| Formula | Symmetry | Theory | Bulk modulus B [GPa] |
|---|---|---|---|
| EuHg₇P₁₆ | P-6m2, hexagonal | ML-r2SCAN+rVV10 | 37.6 |
| HoCd₂NbO₆ | P2₁, monoclinic | ML-DFT-r2SCAN | 157 |